formula; space group; functional; result
Ti4Bi2C3As3; C2/c; ML-r2SCAN meta-GGA; plasma frequency ω_p 3.38 eV
Ba₃CaMg₂Sb₆; #12; ML-r2SCAN+rVV10; plasma frequency ω_p 2.47 eV
Zr₃C₂O; #12; ML-r2SCAN meta-GGA; plasma frequency ω_p 4.82 eV
HfNi12Au3; P4/mmm; ML-r2SCAN meta-GGA; plasma frequency ω_p 3.60 eV
Y₂CoRhAl; #44; ML-r2SCAN meta-GGA; plasma frequency ω_p 3.09 eV
Pt₆SnTe₂; #107; ML-r2SCAN, from the Fermi surface; ⟨ħω_p⟩ 3.07 eV
Y₆Mg₃InCoAu; #156; ML-r2SCAN meta-GGA; plasma frequency ω_p 2.23 eV
Y₃Ni₂Sn₄; #12; ML-r2SCAN meta-GGA; plasma frequency ω_p 2.83 eV